Estimates, from a fitted model

Columns: ML-estimated total thermal conductivity [W/(m K)]; ML-estimated shear modulus [gigapascals]; ML-estimated heat of formation [eV per atom]
MgCuO2 [R-3m] | 10, 82, -1.9
GaSnO3 | 11, 45.5, -1.9
Ce2Zn7SnP8 | 2.4, 41.7, -0.64
CrTe0.88Sb0.12 | 2.5, 23.5, -0.33
ordered LiIn0.5Ga0.5S2 | 4.8, 20.1, -1.2
Ca3As2 | 2.8, 24.8, -1.3
Ir0.8Tc0.2O2 | 26, 84, -1.0
K2SnS3 [P-1] | 1.1, 8.8, -1.1
Ba2NdTiO6 | 2.3, 68, -3.4
PdNbF7 | 2.0, 14.8, -2.6
NaWAs2O7 | 1.8, 23.8, -1.8
Mg4Cd2CoSb5 | 1.3, 22.9, -0.33
LaBi12Ru4 | 1.1, 31.1, -0.14
Fe3P2C3O14 | 2.7, 38.8, -1.8
Sm2Hf2W3O16 | 2.1, 59, -3.0
TiSiO4 | 6.1, 89, -3.2